Predictions of a model fitted to DFT for known or invented materials (not simulated directly)

* K2PdBi2 (space group Cmcm): ML-r²SCAN+rVV10 DOS-weighted average phonon frequency ω_av 86 cm^-1
* Li3AlO3 (space group R-3c): ML-r2SCAN DOS-weighted average phonon frequency ω_av 454 cm^-1
* Se10H8MnTe6 (space group C2/c): ML-r²SCAN+rVV10 DOS-weighted average phonon frequency ω_av 403 cm^-1
* Ba2CdP2 (space group Cmc2_1): ML-r2SCAN DOS-weighted average phonon frequency ω_av 135 cm^-1
* Na2Si12H12 (space group Fm-3): ML-r2SCAN DOS-weighted average phonon frequency ω_av 680 cm^-1
* NbTi2O8 (space group C2/m): ML-r2SCAN DOS-weighted average phonon frequency ω_av 387 cm^-1
* K6Ba4MnP7 (space group Cmmm): ML-r2SCAN DOS-weighted average phonon frequency ω_av 135 cm^-1
* LiB3H8 (space group Pmn21): ML-r²SCAN+rVV10 DOS-weighted average phonon frequency ω_av 1072 cm^-1
* ScGa2WO6 (space group C2/c): ML-r²SCAN+U DOS-weighted average phonon frequency ω_av 374 cm^-1
* RbYTiS4 (space group P21): ML-r²SCAN+rVV10 DOS-weighted average phonon frequency ω_av 196 cm^-1
* Zr6PdGa2 (space group P-62m): ML-r2SCAN DOS-weighted average phonon frequency ω_av 140 cm^-1
* CsLu3F10 (space group Fm-3m): ML-r2SCAN DOS-weighted average phonon frequency ω_av 244 cm^-1
* ScGaO3 (space group P63/mmc): ML-r2SCAN DOS-weighted average phonon frequency ω_av 378 cm^-1
* Ba2MgTi15Co3 (space group Im-3m): ML-r2SCAN DOS-weighted average phonon frequency ω_av 173 cm^-1
* Hf3Ir4Ge2 (space group P-62m): ML-r2SCAN DOS-weighted average phonon frequency ω_av 140 cm^-1
* Li2Nb3O3 (space group C2/m): ML-r2SCAN DOS-weighted average phonon frequency ω_av 332 cm^-1